Estimated by a model fitted to DFT

zinc-blende gallium arsenide (F-43m), defect pair of an As antisite on the Ga site and Cl at an interstitial site | ML-estimated HSE06 | association energy (Fermi energy at mid-gap, positive if bound) 1.03 eV
diamond-cubic Ge (Fd-3m), B on Ge's site next to interstitial F | estimated HSE06 | association energy (Fermi energy at the conduction band edge, positive if bound) -0.2 eV
HZO (HfZrO4) (Pc), defect pair of a Mn atom occupying a Hf lattice site and a Sr atom occupying a Hf lattice site, ordered alloy phase | ML-predicted HSE06 | association energy (Mn_Hf[0] + Sr_Hf[0] -> (Mn_Hf-Sr_Hf)[0], positive if bound) 0.72 eV
beta-silicon nitride, defect pair of an I atom occupying a N lattice site and C at an interstitial site | surrogate HSE06 | association energy (I_N[2+] + C_i[+] -> (I_N-C_i)[3+], positive if bound) -1.24 eV
diamond cubic Si (Fd-3m), As on Si's site next to interstitial Li | ML-estimated HSE06 | association energy (Fermi energy at the conduction band edge, positive if bound) 0.04 eV
zinc-blende ZnSe (F-43m), C on Se's site next to Na on Zn's site | ML-HSE06 | association energy (C_Se[2−] + Na_Zn[−] -> (C_Se-Na_Zn)[3−], positive if bound) -0.87 eV
InGaZnO4 (P2/m), Ca on Ga's site next to Ti on Ga's site, an ordered alloy | surrogate HSE06 | association energy (Ca_Ga[−] + Ti_Ga[+] -> (Ca_Ga-Ti_Ga)[0], positive if bound) 0.52 eV
α-Al2O3 (R-3c), Li on Al's site next to interstitial N | ML-estimated HSE06 | association energy (Li_Al[0] + N_i[2+] -> (Li_Al-N_i)[2+], positive if bound) 2.34 eV
rutile tin dioxide, defect pair of a Mg atom occupying a Sn lattice site and a Si atom occupying a Sn lattice site | ML-HSE06 | association energy (Mg_Sn[−] + Si_Sn[0] -> (Mg_Sn-Si_Sn)[−], positive if bound) 0.71 eV
wurtzite GaN (P63mc), In on Ga's site next to a vacancy of Ga | ML-predicted HSE06 | association energy (In_Ga[0] + V_Ga[2−] -> (In_Ga-V_Ga)[2−], positive if bound) 0.12 eV
cuprite (copper(I) oxide), defect pair of a Sb atom occupying a Cu lattice site and Mn at an interstitial site | ML-predicted HSE06 | association energy (Sb_Cu[+] + Mn_i[+] -> (Sb_Cu-Mn_i)[2+], positive if bound) 0.12 eV
beta-gallium(III) oxide (C2/m), defect pair of a B atom occupying a Ga lattice site and Cr at an interstitial site | surrogate HSE06 | association energy (B_Ga[0] + Cr_i[3+] -> (B_Ga-Cr_i)[3+], positive if bound) 0.99 eV
4H-silicon carbide, defect pair of a Pd atom occupying a C lattice site and a Ti atom occupying a Si lattice site | surrogate HSE06 | association energy (Fermi energy at the conduction band edge, positive if bound) 0.73 eV
rhombohedral LAO, defect pair of a F atom occupying an O lattice site and a Mn atom occupying an Al lattice site | surrogate HSE06 | association energy (Fermi energy at the valence band edge, positive if bound) -0.39 eV
monoclinic hafnia, defect pair of a Si atom occupying a Hf lattice site and a Si atom occupying an O lattice site | ML-HSE06 | association energy (Si_Hf[0] + Si_O[2−] -> (Si_Hf-Si_O)[2−], positive if bound) 2.19 eV
zinc-blende SiGe, defect pair of an As atom occupying a Ge lattice site and a Bi atom occupying a Si lattice site, ordered alloy phase | estimated HSE06 | association energy (Fermi energy at the conduction band edge, positive if bound) 0.76 eV
α-quartz GeO2 (P3121), P on Ge's site next to Ta on Ge's site | estimated HSE06 | association energy (P_Ge[+] + Ta_Ge[0] + e⁻ -> (P_Ge-Ta_Ge)[0], positive if bound) 1.45 eV
tetragonal STO (I4/mcm), defect pair of a Sc atom occupying a Ti lattice site and a Zn atom occupying a Ti lattice site | ML-HSE06 | association energy (neutral pair from neutral constituents, positive if bound) 0.24 eV
m-zirconium dioxide, defect pair of an Al atom occupying a Zr lattice site and a Sn atom occupying a Zr lattice site | surrogate HSE06 | association energy (Fermi energy at mid-gap, positive if bound) 0.16 eV
zircon-type ZrSiO4, defect pair of a Hf atom occupying a Si lattice site and a Ta atom occupying a Si lattice site | surrogate HSE06 | association energy (Hf_Si[0] + Ta_Si[−] -> (Hf_Si-Ta_Si)[−], positive if bound) 0.41 eV
C (Fd-3m), K on C's site next to Sn on C's site | ML-estimated HSE06 | association energy (K_C[2−] + Sn_C[0] -> (K_C-Sn_C)[2−], positive if bound) 2.42 eV
2H-tungsten disulfide, defect pair of a La atom occupying a W lattice site and O at an interstitial site | estimated HSE06 | association energy (La_W[2−] + O_i[0] -> (La_W-O_i)[2−], positive if bound) 0.53 eV
cubic yttria, defect pair of a Ge atom occupying an Y lattice site and a Mo atom occupying an Y lattice site | surrogate HSE06 | association energy (Ge_Y[+] + Mo_Y[2+] -> (Ge_Y-Mo_Y)[3+], positive if bound) 0.17 eV
α-quartz SiO2 (P3221), Be on Si's site next to interstitial O | ML-predicted HSE06 | association energy (Fermi energy at the valence band edge, positive if bound) 2.66 eV
sinoite (disilicon dinitride oxide), defect pair of a F atom occupying an O lattice site and an I atom occupying an O lattice site | ML-HSE06 | association energy (F_O[−] + I_O[+] -> (F_O-I_O)[0], positive if bound) 1.23 eV
wurtzite aluminum nitride (P63mc), defect pair of a Mn atom occupying an Al lattice site and a vacancy on the Al sublattice | ML-HSE06 | association energy (Fermi energy at the valence band edge, positive if bound) -0.33 eV